Formula & Symmetry & Functional & Bulk modulus [GPa] \\
\hline
triclinic Cu12 O37 Si12 & P1 & ML-r²SCAN+U & 67 \\
tetragonal La4 Te7 & P-42m & ML-DFT (r2SCAN) & 53 \\